Estimates, from a fitted model

For each compound: ML-estimated Debye temperature θ_D [K]; ML-estimated coefficient of thermal conductivity [W/mK]
Sr6Eu11As12 230, 1.89
LaPtY₂ (Cmcm) 170, 4.34
LuMgNi₄ 340, 25.5
SrV₂P₂ 370, 5.5
Hf₂Ti₂P₃ (C2/m) 400, 12.0
SiRuO₄ 600, 12.7
KIn(GeO₃)(OH)₂ 360, 2.21
BiOs2 220, 9.4